* Pd(111) contact to monolayer HfSe$_2$: ML-r2SCAN+rVV10 unrelaxed work of adhesion 1.2 J m-2
* Ag(100) contact to monolayer MoSi$_2$N$_4$: ML-r2SCAN+rVV10 unrelaxed work of adhesion 0.4 J m-2
* HfN(100) contact to monolayer HfSe$_2$: ML-r2SCAN+rVV10 unrelaxed work of adhesion 1.6 J m-2
* W(111) contact to monolayer BiOI: ML-r2SCAN+rVV10 unrelaxed work of adhesion 0.9 J m-2
* ZrTe$_2$ contact to monolayer ZrS$_2$: ML-r2SCAN+rVV10 unrelaxed work of adhesion 0.2 J m-2
* Ni(110) contact to monolayer BiOI: ML-r2SCAN+rVV10 unrelaxed work of adhesion 0.9 J m-2
* Os(0001) contact to monolayer PtTe$_2$: ML-r2SCAN+rVV10 unrelaxed work of adhesion 1.8 J m-2
* monolayer BiOBr on Al(100): ML-r2SCAN+rVV10 unrelaxed work of adhesion 0.3 J m-2